## TiTaSb in I4/mmm, (101) surface
ML-r2SCAN meta-GGA results
surface formation energy: 1.70 J/m²

## Cs2CdCl3F in Immm, (100) surface
ML-r2SCAN+rVV10 results
surface formation energy: 0.28 J/m²

## (001)-oriented MgPd9In2 surface in P4/mmm
ML-r2SCAN meta-GGA results
surface formation energy: 1.44 J/m²

## (102)-oriented Al4Mo3Si2 surface in C2
ML-r2SCAN meta-GGA results
surface formation energy: 2.09 J/m²

## NbRu3 in P-6m2, (0001) surface
ML-r2SCAN meta-GGA results
surface formation energy: 2.36 J/m²

## (0001)-oriented Ta5Hf4SbTe9 surface in P-3m1
ML-r2SCAN+rVV10 results
surface formation energy: 0.16 J/m²

## (100)-oriented Tl3CsO2 surface in C2/m
ML-r2SCAN meta-GGA results
surface formation energy: 0.10 J/m²

## (110)-oriented CoTaB3 surface in Cmcm
ML-r2SCAN meta-GGA results
surface formation energy: 3.09 J/m²